Throughout this document, values are a machine-learned model's estimates of what the named functional would produce, not calculations or measurements. Some random noise has been added.

ML-estimated r2SCAN predicts the solute segregation energy (energy with the dopant at its preferred interface site less that with it in the semiconductor) for an extra F atom between lattice sites at the buried interface of Sr-covered Si(111) (remark: an idealized interface) to be about -5.0 eV.
What does ML-estimated r2SCAN give for the segregation energy per dopant atom of one O atom in an interstitial position at the interface between ScNi2Ga and Si(001) (remark: an idealized interface)? -1.1 eV.
The predicted best-site segregation energy for a substitutional In atom at the plane of contact between VRh3 and Si(111) (remark: an idealized interface), using ML-estimated r2SCAN, is -1.0 eV.
Density functional theory with ML-estimated r2SCAN puts the interface segregation energy (lowest-energy interface site minus semiconductor bulk site) for one Fe atom in an interstitial position at the boundary between SiGe(001) and a film of Hf2Si (remark: an idealized interface) at about -2.0 eV.
The ML-estimated r2SCAN data give the segregation energy (dopant energy at the best interface site minus that inside the semiconductor) for the S-on-Ge substitution at the junction of NiSi2 and Ge(110) (remark: an idealized interface) as about -2.2 eV.
Modelling In on the Si sublattice at the interface of SiGe(001) with an overlayer of amorphous SiO1.22N0.52 (remark: an idealized interface; a learned potential made the glass) with ML-estimated r2SCAN, one finds that the energy of segregation (dopant at the optimal interface site minus dopant in the semiconductor) is -0.29 eV.
For one Bi atom in place of a host Si atom sitting between the Ti3Cu4 (relaxed from COD 1525233) film and the Si(110) surface (remark: an idealized interface), ML-estimated r2SCAN gives the interfacial segregation energy as about -1.90 eV.
Q: What is the ML-estimated r2SCAN energy of segregation (dopant at the optimal interface site minus dopant in the semiconductor) for Sb substituting for Ge at the Ru/Ge(111) interface (remark: an idealized interface)? A: -1.22 eV.
The ML-estimated r2SCAN prediction for the interfacial segregation energy (energy at the preferred interface site, taking the semiconductor interior as zero) of Sn at a site normally held by Si at an interface site in the Hf (hcp)/Si(001) stack (remark: an idealized interface) is -0.4 eV.
As for an interface between TaPt2 and Si(001) containing P on the Si sublattice (remark: an idealized interface), the bulk-to-interface transfer energy (dopant energy at the best interface site minus that in the semiconductor) with ML-estimated r2SCAN comes out at about -0.9 eV.
Entry for a single C interstitial placed at the PdGa-on-Si(111) interface (remark: an idealized interface): ML-estimated r2SCAN segregation energy per dopant atom = about -2.2 eV.
Based on ML-estimated r2SCAN, the segregation energy per atom (most stable interface position minus a position inside the semiconductor) for one Bi atom in place of a host Si atom where amorphous SiO1.22N0.52 meets Si(001) (remark: an idealized interface; a learned potential made the glass) is estimated at about -0.4 eV.
For one As atom in place of a host Si atom at the NiGa (CsCl type)/Si(001) interface (remark: an idealized interface), the best-site segregation energy (interface minus semiconductor interior) expected from ML-estimated r2SCAN is -0.39 eV.
In the ML-estimated r2SCAN description of the N_Si substitutional defect at the interface between EuSi2 and Si(110) (remark: an idealized interface), the interface segregation energy is -3.8 eV.
Going by ML-estimated r2SCAN, the segregation energy (energy change on moving the dopant from inside the semiconductor to its most stable interface site) for the Cl_i defect at the junction of Pt2Si and Si(111) (remark: an idealized interface) should be -0.7 eV.
[ML-estimated r2SCAN] The interface segregation energy for a single Hf interstitial at the Si(111) face beneath a layer of Pt2Si (remark: an idealized interface) is -2.56 eV.
